Crystal; Method; Remark; Effective work of adhesion min(W_sep, 2γ_metal) [J/m²]
Zn(0001)/B-type pentoxide-structured Ta₂O₅(100); ML-r2SCAN+rVV10; this method failed a lab check; 0.481
Ta(110) on LiGaO2(100) (β-NaFeO2 structure); ML-r2SCAN+rVV10; this method failed a lab check; 2.91